* A15 Nb₃Te (111)/rhombohedral RbNdSe₂ (0001): ML-r2SCAN+rVV10 (remark: this method failed a lab check) W_sep 0.43 J/m²
* orthorhombic Li₂GeS₂ (space group Ibam, no. 72): ML-r2SCAN+rVV10 estimated VBM–CBM gap 1.31 eV